{"formula": "tetragonal Sn3Ga8Te17", "sg": "P4", "xc": "ML-HSE06", "predicted band gap [eV]": 1.26}
{"formula": "orthorhombic YPb2S5", "sg": "Amm2", "xc": "ML-HSE06", "predicted band gap [eV]": 0.10}
{"formula": "RbCaGe7Cl7O12", "sg": "P-1", "xc": "ML-HSE06", "predicted band gap [eV]": 5.07}
{"formula": "orthorhombic AgLi4Cl5", "sg": "Immm", "xc": "an ML model of an optimally tuned hybrid with spin-orbit coupling", "predicted band gap [eV]": 6.01}
{"formula": "monoclinic MgCa3SO7", "sg": "P2/m", "xc": "ML-HSE06", "predicted band gap [eV]": 5.21}
{"formula": "Nb4Ge3", "sg": "P63/mcm", "xc": "ML-HSE06", "predicted band gap [eV]": 0.00}
{"formula": "orthorhombic RhAg3F6", "sg": "Fmmm", "xc": "ML-HSE06", "predicted band gap [eV]": 2.42}
{"formula": "orthorhombic HfAgRbSe3", "sg": "Cmcm", "xc": "ML-HSE06", "predicted band gap [eV]": 1.36}